Estimated by a model fitted to DFT

Calculations on FePd(101) (P4/mmm) on top of YGa2(11-20) (P6/mmm) with ML-predicted r2SCAN+rVV10 yield an interfacial work of separation of 2.99 J/m^2.